- Ba$_{3}$CuSb$_{2}$Te$_{2}$ (110) (space group P$\bar{4}$m2, No. 115): an ML model of the study of adsorption in HSE06 (starting from r2SCAN's structures) E$_{ads}$(H) from HSE06 -0.18 eV
- In$_{2}$S$_{4}$Sr (space group Fddd, No. 70), S on the In site (SIn), in the growth that favours it most: ML-r2SCAN+rVV10 with HSE06 band edges (remark: further charges may be stable) formation energy with the Fermi level at midgap 1.74 eV
- yttrium(0001) coating on calcium zirconate (001) (orthorhombic perovskite structure): ML-r2SCAN+rVV10 with HSE06 band edges n-SBH 0.75 eV
- erbium monosilicide on top of AlGaSb$_{2}$(001): ML-r²SCAN specific interfacial energy 0.28 J m⁻²
- GaO$_{6}$SbSr$_{2}$ (space group C2, No. 5): ML-r2SCAN+U shear modulus of elasticity 80 GPa
- melt-quenched amorphous Se$_{0.5}$As$_{0.43}$Te$_{0.07}$: ML-r²SCAN (remark: a learned potential made the glass) ε$_{s}$ 12.8
- K2Co2O5 (space group Cmcm): ML-r2SCANh static k value 7.7
- As (space group R$\bar{3}$m, No. 166), isolated Sn solute atom: ML-r2SCAN+rVV10 heat of solution with respect to the pure elemental solute 0.26 eV
- AsSb$_{3}$Sn$_{2}$Zn$_{2}$ (space group C2, No. 5), Al dopant on a Sn site (AlSn): an ML model of the study of a defect (r2SCAN+rVV10, against HSE06's band edges) (remark: further charges may be stable) mid-gap defect formation energy in the most favourable chemical-potential limit 0.14 eV
- Zr (space group P6$_{3}$/mmc, No. 194), isolated Ti solute atom: ML-r²SCAN heat of solution with respect to the pure elemental solute 0.26 eV
- P4/nmm tungsten trioxide (001) with a R$\bar{3}$m KHoS$_{2}$(10$\bar{1}$4) overlayer: ML-r2SCAN+rVV10 with HSE06 band edges (remark: 4f levels left out) ΔE$_{v}$ (KHoS$_{2}$ relative to WO$_{3}$) 2.00 eV
- amorphous SiO$_{2}$/HfO$_{2}$ gate stack with 50% Sn–50% Te oxide dipole layer: ML-r²SCAN (remark: a learned potential made the glass; this method failed a lab check; the HfO2 is largely crystalline) ΔVt -0.415 V